Surrogate-model predictions

Fm-3m TaC(100) on P6/mmm TiB2(0001) by ML-estimated r2SCAN+rVV10 -> interfacial work of separation 4.7 J m-2
In(001)/Ar(100) interface by ML-estimated r2SCAN+rVV10 (remark: this method failed a lab check: work of separation) -> interfacial work of separation 0.1 J m-2
HgIn(01-12)/Pd(111) interface by ML-estimated r2SCAN+rVV10 -> interfacial work of separation 3 J m-2
In(101)/NiSi(111) interface by ML-estimated r2SCAN+rVV10 -> interfacial work of separation 2.3 J m-2
Li$_{2}$Se(110)/Ba$_{2}$BiSbO$_{6}$(11-20) interface by ML-estimated r2SCAN+rVV10 -> interfacial work of separation 0.8 J m-2
Nb(100)/NbAs(001) interface by ML-estimated r2SCAN+rVV10 -> interfacial work of separation 4.7 J m-2
P-31m Li2ZrF6(10-10) on Pnma SrCaGe(100) by ML-estimated r2SCAN+rVV10 -> interfacial work of separation 0.5 J m-2
P4/mmm PdHg(110) on P6/mmm LaGa2(0001) by ML-estimated r2SCAN+rVV10 -> interfacial work of separation 2.4 J m-2
TiIr$_{3}$(100)/Dy(10-10) interface by ML-estimated r2SCAN+rVV10 -> interfacial work of separation 4.6 J m-2
BaBiO$_{3}$(10-1)/PtO$_{2}$(010) interface by ML-estimated r2SCAN+rVV10 -> interfacial work of separation 1.9 J m-2
C2/m HgCdO2(11-1) on Cmc21 K2Se3(010) by ML-estimated r2SCAN+rVV10 -> interfacial work of separation 0.7 J m-2
Cmcm ScGe2(021) on Pm-3m VRh3(110) by ML-estimated r2SCAN+rVV10 -> interfacial work of separation 4.4 J m-2
Ag(110)/β-W(110) interface by ML-estimated r2SCAN+rVV10 -> interfacial work of separation 3.2 J m-2
Pd(111)/MnF$_{2}$(100) interface by ML-estimated r2SCAN+rVV10 (remark: this method failed a lab check: work of separation) -> interfacial work of separation 0.6 J m-2
TaO$_{2}$(100)/NbB(111) interface by ML-estimated r2SCAN+rVV10 -> interfacial work of separation 2.6 J m-2
Bi$_{2}$S$_{3}$(100)/CuGaSe$_{2}$(101) interface by ML-estimated r2SCAN+rVV10 -> interfacial work of separation 0.3 J m-2